Estimates, from a fitted model

compound | ML-estimated bulk modulus [GPa]
TiSb$_{12}$Ru$_{4}$: 105
Na$_{3}$Rb$_{5}$Cl$_{2}$O$_{11}$: 29.0
Cr$_{4}$CaSb$_{12}$: 69
Ir$_{7}$B$_{3}$: 338
F: 4.01
AlCl3F12: 12.5
N$_{6}$O$_{24}$Sr$_{3}$W$_{2}$: 35.8
SnTe$_{2}$: 29.0
orthorhombic SnAg$_{4}$Se$_{4}$ (Pnma, No. 62): 35.9
Al4Ir: 131
BiSrSe$_{2}$Br: 33.6
K7Re3F19: 32.1
Si$_{2}$Na$_{6}$O$_{7}$: 61
Zr$_{0.9}$Sn$_{0.1}$TiO$_{4}$: 177
tetragonal AgReS$_{4}$ (I4$_{1}$/a, No. 88): 39.4
Tl$_{0.97}$Na$_{0.03}$Se: 26.3
ScO$_{2}$: 197
Co0.2Fe0.8: 162
Fe0.2Pt0.8S: 132
NbTiScO$_{6}$: 177
Ba0.8Sr0.2SO4: 56
monoclinic Tb$_{3}$S$_{2}$NO (C2/m, No. 12): 91
Al1 Ge2 Sm2: 82
ReAlO$_{4}$: 239
AlLu$_{2}$Sm$_{2}$: 52
B1 Cl8 Co1 Na3: 19.0
CdHo$_{2}$B$_{4}$O$_{10}$: 156
Sm$_{0.29}$Gd$_{0.71}$ScO$_{3}$: 174
CuY$_{2}$Dy$_{2}$O$_{7}$: 146
Co$_{3}$Hf: 179
Gd$_{4}$Nd$_{3}$: 34.3
Zn3EuAs6O19: 81